Surrogate-model predictions

Q: What does ML-predicted r²SCAN+rVV10 give for Fm-3m ScS(100) on Pm-3m Cu3Au(100)?
A: The work of separation is 1.62 J m⁻².